Approximate values from a learned model

ML-r2SCAN+rVV10 with HSE06 band edges run on rhombohedral MoS2 in R3m, No. 160, Br dopant on a S site, defect formation energy minimized over growth conditions (remark: further charges may be stable) finished: formation energy with Fermi level in mid gap = 1.44 eV